Estimates, from a fitted model

Columns: ML-estimated band gap E_g [electron-volts]; ML-estimated formation enthalpy [eV/atom]; ML-estimated linear expansion coefficient [ppm/K]
Sr(AuO)2 = 2.87, -1.26, 14.2
Tl2SnTe3 = 0.34, -0.29, 18.6
Sr1.72Eu0.28GeSe4 = 2.04, -1.51, 14.1
Ba6Tb2Si4O17 = 6.24, -3.48, 10.5
KBa2Nb3O10 (P21/m, no. 11) = 3.33, -3.05, 11.9
CoPb10W2BrO17 = 2.55, -1.47, 16.9
CsP0.8Si0.2Se6 = 2.06, -0.45, 26.6
MgF0.1Cl1.9 = 7.60, -2.28, 24.1
Si0.01Zr0.99TiO4 (Pbcn) = 3.62, -3.50, 7.6
Na2CaSiO0.05S3.95 = 4.17, -1.54, 22.6
Cu2Sn0.42Ge0.58S3 = 1.36, -0.40, 9.7
Rb19Hg7H19C4Se19N4 = 2.06, -0.57, 27.7
PbSbO2Br0.99F0.01 = 2.66, -1.32, 17.8
In4PbTe3 = 0.31, -0.33, 20.7
Li3P0.4As0.6O4 = 6.25, -2.38, 17.9
Cu0.92Zn0.08Co2O4 = 0.79, -1.19, 9.8
Bi3BSeO9 = 3.06, -1.41, 12.4
CdGa2Se2S1.97Te0.03 = 2.85, -0.82, 8.3
CrSeBr (Pmmn, no. 59) = 1.34, -0.87, 18.8
BiI0.27Br0.73 = 0.20, -0.45, 27.4
Ca0.94Ba0.06Mn2O2 = 1.22, -2.07, 14.9
RbEuCl3 = 3.05, -2.57, 26.1
KLaW2O7.99Se0.01 (I41/a, no. 88) = 4.44, -2.68, 11.7
Rb2Zr2Pt4PbO11 = 1.65, -1.74, 9.4